Values estimated by a neural network for possibly hypothetical materials:

ML-DFT (r2SCAN) run on intermetallic Sc4Co3Au (space group P-6m2) finished: estimated band gap = 0.0 eV
ML-HSE06 with spin-orbit coupling run on CdGa7PbSe8S3 (space group Cc) finished: estimated band gap = 2.0 eV
ML-DFT (r2SCAN) run on Sr2AgGe (space group Fm-3m), (100) surface finished: work function = 2.9 eV
ML-PBEsol+U run on Ba3Al4RhF21 (barium aluminum rhodium fluoride) (space group P63/mmc) finished: electronic permittivity = 2.3
ML-DFT (r2SCAN) run on intermetallic TaMo2 (space group P-3c1) finished: bulk modulus = 253 GPa
ML-DFT (r2SCAN) run on BiTlO3 (bismuth thallium oxide) (space group Pnma), (100) facet finished: ionization energy = 5.8 eV
ML-r2SCAN+rVV10 with HSE06 band edges run on R-3m AgScO2(01-12) on P4/nmm SrTiN2(001) finished: valence offset (film less substrate) = -1.6 eV
ML-PBEsol+U run on Cs5K2Rb3Sn2P6 (space group Cc) finished: electronic permittivity = 5.9
ML-HSE06 with spin–orbit coupling run on Al0.125Ga0.875As0.6875Sb0.3125/Zn0.75Cd0.25Se on GaAs(001) (remark: this method failed a lab check) finished: electron barrier from the first layer into the second = -0.3 eV
ML-r2SCANh run on BaSmLiS3 (space group Cmcm) finished: static dielectric constant = 14
ML-DFT (r2SCAN) run on Mg2HgCdSe4 (magnesium mercury cadmium selenide) (space group I-42m) (remark: without LO-TO splitting) finished: highest zone-center phonon = 283 cm⁻¹
ML-DFT (r2SCAN) run on HfZr3N (hafnium zirconium nitride) (space group Pmmm) finished: mean linear thermal expansion at 300 K = 6 ppm/K